Estimated by a model fitted to DFT

When W on Ga's site next to Y on Ga's site in wurtzite GaN (space group P63mc) is calculated with ML-estimated HSE06, the binding energy associated with W_Ga(+2) + Y_Ga(0) → W_Ga–Y_Ga(+2) is 0.17 eV.
When interstitial fluorine beside tin at an aluminum site in alpha-Al2O3 is calculated with surrogate HSE06, the binding energy (positive if they attract) (Sn_Al(+1) + F_i(0) → Sn_Al–F_i(+1)) is 0.18 eV.
We ran ML-predicted HSE06 on substitutional P on the O sublattice beside Ge replacing a Si atom in α-quartz SiO2 and found that its binding energy (positive if they attract) (Ge_Si(0) + P_O(+3) + h⁺ → Ge_Si–P_O(+4)) is 2.19 eV.
We ran surrogate HSE06 on C in place of one O atom paired with a Mn_i interstitial in HfZrO4 (space group Pc) (an ordered alloy) and found that its binding energy (positive if they attract) (between neutral defects) is 2.65 eV.
We ran ML-estimated HSE06 on the Se_O substitutional defect with N on the O sublattice as its nearest neighbour in rock-salt MgO and found that its complex binding energy, N_O(+1) + Se_O(+1) → N_O–Se_O(+2) is 1.35 eV.
We ran ML-HSE06 on the nearest-neighbour configuration of Ga at a site normally held by Ca and the Cl-on-F substitution in fluorite CaF2 and found that its Fermi-level-dependent binding energy at mid-gap is 1.16 eV.
When N at a Te site next to Re in place of one Cd atom in cubic CdTe is calculated with estimated HSE06, the neutral binding energy is 1.68 eV.
When Hf on the La site paired with a Hf_La substitution in hexagonal La2O3 is calculated with estimated HSE06, the neutral complex dissociation energy is 0.53 eV.
We ran ML-HSE06 on the O_P-Sc_Ga pair in zinc-blende GaP (space group F-43m) and found that its fixed-charge binding energy (q = -1) is 0.88 eV.
We ran surrogate HSE06 on a copper atom occupying a zirconium site paired with nitrogen in place of one oxygen atom in monoclinic ZrO2 and found that its fixed-charge binding energy for Cu_Zr(-1) + N_O(+4) → Cu_Zr–N_O(+3) is 3.16 eV.
When Ti substituting for C beside a Bi atom occupying a C site in 4H-SiC (space group P63mc) is calculated with ML-HSE06, the binding energy for Bi_C(-1) + Ti_C(0) → Bi_C–Ti_C(-1) is 0.47 eV.
When a single K interstitial in the first coordination shell of C on the Be sublattice in alpha-BeO is calculated with ML-estimated HSE06, the energy gain upon C_Be(0) + K_i(+1) → C_Be–K_i(+1) is 0.79 eV.
We ran ML-estimated HSE06 on Zr substituting for Ga beside Ba in place of one Zn atom in InGaZnO4 (space group P2/m) (an ordered alloy) and found that its binding energy when E_F lies at the valence band's top is -0.2 eV.
We ran ML-HSE06 on Ge on the Ga sublattice in the first coordination shell of substitutional N on the As site in zinc-blende GaAs and found that its binding energy for all-neutral constituents is 0.06 eV.
We ran ML-HSE06 on Ag on In's site next to Ta on In's site in CuAu-I ordered InGaAs2 (space group P-4m2) (an ordered alloy) and found that its neutral complex dissociation energy is 1.53 eV.
When lithium in place of one hafnium atom paired with a hydrogen atom at an interstitial site in monoclinic HfO2 (space group P21/c) is calculated with ML-HSE06, the E_B (neutral) is 5.42 eV.
We ran estimated HSE06 on interstitial Cr next to interstitial H in B3 AlAs and found that its neutral-state association energy is 2 eV.
We ran estimated HSE06 on Cd on Zn's site next to Cu on Zn's site in wurtzite ZnO (space group P63mc) and found that its neutral-state association energy is 0.12 eV.
When N at a site normally held by O as a nearest neighbour of Ta occupying one Ga site in β-Ga2O3 is calculated with ML-estimated HSE06, the energy released by the reaction N_O(0) + Ta_Ga(+2) → N_O–Ta_Ga(+2) is -0.18 eV.
When niobium on the titanium site beside a hafnium atom occupying a strontium site in tetragonal SrTiO3 is calculated with surrogate HSE06, the Fermi-level-dependent binding energy at the host's own trapped hole's level is -0.06 eV.
When interstitial Si with an extra Cu atom between lattice sites as its nearest neighbour in diamond cubic Si is calculated with ML-predicted HSE06, the reaction energy gain for Cu_i(+1) + Si_i(+1) → Cu_i–Si_i(+2) is 0.35 eV.
When Ga on Ge's site next to interstitial Cl in argutite (GeO2) is calculated with ML-HSE06, the binding energy with the Fermi level at mid-gap is 0.77 eV.
When C on Y's site next to Li on Y's site in bixbyite Y2O3 is calculated with ML-estimated HSE06, the complex binding energy, C_Y(-3) + Li_Y(-2) → C_Y–Li_Y(-5) is -0.95 eV.
We ran estimated HSE06 on the F_N-O_N pair in c-BN and found that its pair binding energy (F_N(0) + O_N(+1) → F_N–O_N(+1)) is 0.66 eV.